Estimates, from a fitted model

Table. ML-estimated band gap [eV].
ErFe₄O₁₂Sr₃: 0.9
Ni₃P₂S₁₀Sn: 1.5
IrSi1.5B1.5As3: 1.2
NdSbO4: 4.0
Sr3PN: 1.3
Al2MgSe4: 3.5
Sc₂Se₂.₂₅S₀.₇₅: 1.6
Cs₀.₂₅Rb₀.₇₅Cl: 8.1
CsTb9(Cd2S9)2: 2.4
Tl0.1K0.9HoS2: 3.5
Sn₈Se₃.₂₁Te₁₁.₇₉: 0.47
CrTm0.47Y0.53O3: 3.0
Se₉Sr₃Ta₂: 1.4
As₄O₇Zn: 4.0
Li2Ga2SiO6: 5.9
As₂BiHg₃I₃: 1.3
AlSe₆Y₃: 2.3
BaAg₂Sn₀.₉₈Zr₀.₀₂S₄: 1.8
Ag₂GeS₇SnY₂: 2.1
BeW₀.₆₅S₀.₃₅O₄: 4.3
Ca₀.₂Sr₀.₈Mg₂As₂: 1.7
AsBaSe3: 1.8
GeHgSe₄Zn: 1.7
Br₄Pd: 1.1